NiSi2 contact to CdSe(10-10) by ML-r²SCAN → interfacial energy 1.03 J/m²
CoSi contact to 4H-SiC(000-1) by ML-r²SCAN → interfacial energy 2.13 J/m²
Mo2N contact to 4H-SiC(0001) by ML-r²SCAN → interfacial energy 1.08 J/m²
SrGe contact to GaN(0001) by ML-r²SCAN → interfacial energy 1.27 J/m²
Zr6FeAl2 contact to Si(001), with segregated Er by ML-r²SCAN → interfacial energy -0.39 J/m²
TiB on 6H-SiC(000-1) by ML-r²SCAN → interfacial energy 1.62 J/m²
Ta2C contact to c-BN(001) by ML-r²SCAN → interfacial energy 3.90 J/m²
TiZn2 contact to α-Ga2O3(0001) by ML-r²SCAN → interfacial energy -1.94 J/m²
RhSn2 contact to BeTe(110) by ML-r²SCAN → interfacial energy 0.93 J/m²
Nb3Ga contact to SiGe(001) by ML-r²SCAN → interfacial energy 0.41 J/m²
NbB contact to CdSe(0001) by ML-r²SCAN → interfacial energy 1.21 J/m²
YC2 on BAs(001) by ML-r²SCAN → interfacial energy -0.12 J/m²
RuO2 contact to CdZnTe2(001) by ML-r²SCAN → interfacial energy -0.27 J/m²
Zn on diamond(001) by ML-r²SCAN → interfacial energy 3.98 J/m²
InBi contact to InP(110) by ML-r²SCAN → interfacial energy 0.51 J/m²
PdAs2 contact to SiGe(110) by ML-r²SCAN → interfacial energy 0.79 J/m²
Hf5Sn3 on N-terminated diamond(001) by ML-r²SCAN → interfacial energy 1.77 J/m²
Cu contact to AlAs(001) by ML-r²SCAN → interfacial energy 1.20 J/m²
PtAl2 contact to AlP(001) by ML-r²SCAN → interfacial energy 1.14 J/m²
YNi3 contact to β-Ga2O3(010) by ML-r²SCAN → interfacial energy -0.92 J/m²
Zr2Cu on Ga2AsP(110) by ML-r²SCAN → interfacial energy -1.00 J/m²
HfPt3 on ZnS(110) by ML-r²SCAN → interfacial energy 1.44 J/m²
ErAs contact to CdTe(110) by ML-r²SCAN → interfacial energy 0.22 J/m²
Sc5Pb3 contact to InGaAs2(001) by ML-r²SCAN → interfacial energy -1.03 J/m²
NbCr2 on CdSe(000-1) by ML-r²SCAN → interfacial energy 0.48 J/m²
Nb2Se3 contact to GaN(10-10) by ML-r²SCAN → interfacial energy 1.61 J/m²
Bi contact to InAlAs2(001) by ML-r²SCAN → interfacial energy 0.61 J/m²
ScGe contact to GaN(0001) by ML-r²SCAN → interfacial energy 0.08 J/m²
YSb contact to AlN(000-1) by ML-r²SCAN → interfacial energy 1.71 J/m²
Mo3Ga on AlSb(001) by ML-r²SCAN → interfacial energy 1.46 J/m²
Ti3Cu4 on In2AsP(001) by ML-r²SCAN → interfacial energy -0.59 J/m²
FeGe on InGaP2(001) by ML-r²SCAN → interfacial energy 1.33 J/m²